Surrogate-model predictions

monoclinic HfO₂, pair made of an interstitial nitrogen atom and an interstitial nitrogen atom / ML-estimated HSE06 / binding energy (energy released on pairing) for Nᵢ⁰ + Nᵢ⁰ → (Nᵢ–Nᵢ)⁰: 1.87 eV